Rough figures, taken from calculations and perturbed at random.

As for In-doped Cu at 650 K, the grain boundary segregation free energy with approximate r2SCAN meta-GGA comes out at about -0.60 eV.
The approximate r2SCAN meta-GGA functional places the grain boundary segregation free energy for Ba-doped Ag at 750 K at -1.32 eV.
For Y-doped Cu at 450 K, the approximate r2SCAN meta-GGA grain boundary segregation free energy is -1.24 eV.
The grain boundary segregation free energy for Ga-doped Co at 750 K, according to approximate r2SCAN meta-GGA, is -0.1 eV.
Method: approximate r2SCAN meta-GGA; property: grain boundary segregation free energy; structure: Ru-doped Pt at 750 K; value: -0.02 eV.
In approximate r2SCAN meta-GGA, the grain boundary segregation free energy associated with Ni-doped Mo at 550 K is -1.75 eV.
Density functional theory with approximate r2SCAN meta-GGA puts the grain boundary segregation free energy for Ge-doped Rh at 850 K at about -0.69 eV.
Based on approximate r2SCAN meta-GGA, the grain boundary segregation free energy for Sr-doped Ru at 400 K is estimated at about -1.18 eV.
